Estimates, from a fitted model

Columns: ML-estimated Debye temperature [K]; ML-estimated shear modulus [GPa]; ML-estimated melting temperature [K]; ML-estimated atomic volume Ω [Å³]; ML-estimated coefficient of thermal conductivity [W/m·K]
Sb4As6Pd7: 240 38 971 18.86 15.5
AlCdPt (space group Pnma): 250 43 1325 16.94 41.7
Mn2Pd: 340 57 1561 14.77 33.0
CaP2Pt2: 240 40 1547 16.68 22.9
MnSiSe (space group Pnma): 300 32 1324 19.45 5.0
OsSb3: 270 63 1415 23.7 6.0
CeGe12Ru4: 360 73 1436 17.01 2.71
AgPtSi: 260 49 1266 15.39 21.6
Sc2GeSe5: 250 25 1393 24.0 1.69
AlZn2CuS4: 360 35 1643 19.08 4.25
Ba0.84Sr0.16Si2: 310 28 1451 26.9 4.57
Ta2V2.96Si1.04: 400 100 2322 14.72 13.9
Mn2.63InPt0.37: 280 46 1387 15.87 6.8
SrAg2SnSe4: 160 14 1111 26.5 0.494
MgTeO3 (magnesium tellurite) (space group R-3): 360 34 1236 14.06 2.87
EuNi: 180 20 1068 23.3 15.3